Surrogate-model predictions

monoclinic HfO2, extra Mn atom between lattice sites and a vacancy on the O sublattice on neighbouring sites | ML-HSE06 | binding energy associated with v_O(+1) + Mn_i(0) → v_O–Mn_i(+1) 1.3 eV